At the ML-r²SCAN level, hexagonal YAl2 (yttrium dialuminide) in P63/mmc shows a bulk modulus B of 83 GPa. At the ML-r²SCAN level, the (321) surface plane of cubic Co (cobalt metal) in Ia-3 shows a surface energy σ of 2.54 J/m².